Estimates, from a fitted model

Columns: ML-estimated enthalpy of formation ΔH_f [eV atom⁻¹]; ML-estimated Debye temperature θ_D [K]; ML-estimated atomic volume [Å³]; ML-estimated indentation hardness [GPa]; ML-estimated total thermal conductivity [W m⁻¹ K⁻¹]
KSnHF4 -2.36, 221, 15.47, 1.23, 0.79
ScHfP2 -1.61, 405, 18.03, 8.9, 24.1
Ag2CdO2 -0.62, 201, 14.94, 2.13, 1.86
BaCe0.9Y0.1O2.975 -3.53, 370, 16.86, 6.3, 2.76
AgS2Tl -0.19, 169, 25.0, 0.97, 1.06
K2Cd2SnBr7Cl3 -1.34, 133, 32.1, 0.55, 0.53
Bi2Rh3 -0.15, 209, 18.25, 3.67, 9.6
AgLa(SeO4)2 (#12) -1.49, 293, 14.34, 2.81, 1.45
LiGaH4 (P21/c) -0.14, 300, 11.95, 1.26, 3.23
AlSi7 (#227) 0.01, 549, 20.1, 8.5, 19.2
Sr(AlH4)2 -0.24, 452, 11.57, 3.61, 3.96
SeN 0.61, 172, 19.50, 0.96, 3.32
Tb4NiO13 -2.41, 363, 13.35, 7.4, 2.61
Ga7H5 0.02, 303, 14.47, 2.90, 13.0
Li6PtSe3O14 -1.49, 390, 11.59, 3.43, 2.05
BO3F -1.18, 306, 12.01, 2.46, 3.50
Co3Sn6Pd7 -0.45, 259, 16.60, 5.3, 18.8
KGaBr4 (P21/c) -1.43, 130, 34.3, 0.53, 0.58
SmLu5ScSi3Ge -0.83, 291, 22.6, 6.2, 3.26
ReSn12 -0.03, 194, 25.9, 1.62, 13.0
Nb2Fe3Si -0.38, 476, 13.19, 15.8, 8.3
FeI3 -0.30, 120, 35.6, 0.91, 1.11
CaH6SO7 -1.60, 390, 9.70, 1.19, 1.26
NiH6SO7 -1.24, 465, 8.62, 2.20, 2.45
Sn2Se3 -0.44, 171, 26.1, 1.21, 1.32
Y3ZnCl11 -2.39, 212, 27.0, 1.30, 0.97
W13In9 0.18, 282, 18.32, 4.99, 13.7
HfAl0.9In2.1 -0.28, 292, 20.6, 2.36, 38.2
Si2V2O -1.12, 571, 12.34, 10.4, 9.2
HfCu -0.19, 253, 16.91, 3.55, 29.3
IrPd5 0.06, 293, 14.61, 0.99, 54
AgCl0.25F0.75 -0.97, 170, 16.50, 0.348, 0.88